compound	symmetry	case	functional	remark	result
WBO3	P63/m	at 300 K	ML-r²SCAN	-	monoisotopic lattice thermal conductivity 15.6 W/(m K)
SrPdF6	R-3	for T = 300 K	ML-r2SCAN+U	-	monoisotopic lattice thermal conductivity 1.13 W/(m K)
Sr3GaN3	P6_3/m	Ge on the N site, growth conditions most conducive to defect formation	ML-r2SCAN with HSE06 band edges	further charges may be stable	ΔH_f (E_F = E_VBM + E_g/2) 2.73 eV
Cd2RuI6	C2/m	-	ML-r2SCAN+rVV10	-	formation energy -0.47 eV atom⁻¹